Estimates for ideal, clean interfaces

CoSi(100)/BeTe(100) interface; ML-predicted r²SCAN+rVV10 (remark: this method failed a lab check: work of separation); work of separation: 1.42 J/m²